# Output of a DFT surrogate for materials that may not exist

Al4ZnAg3Ba2 in P-4m2, #115 by ML-DFT (r2SCAN) → reflectance (450 nm) 55.9 %
Rh5Pt2Ir5Mg8 in P-6, #174 by ML-DFT (r2SCAN) → reflectance (450 nm) 57.2 %
CAu3In4 in P4/mmm, #123 by ML-DFT (r2SCAN) → reflectance (450 nm) 69.5 %
Bi2La3Se in Immm, #71 by ML-r2SCAN+rVV10 → reflectance (450 nm) 35.6 %
Sn6RhTi3 in R-3, #148 by ML-DFT (r2SCAN) → reflectance (450 nm) 51.0 %
AlZnPd2Ca in I-4m2, #119 by ML-DFT (r2SCAN) → reflectance (450 nm) 58.1 %
LuZr5P2 in I4/mcm, #140 by ML-DFT (r2SCAN) → reflectance (450 nm) 46.7 %
MgMoGa4 in P6/mmm by ML-DFT (r2SCAN) → reflectance (450 nm) 52.6 %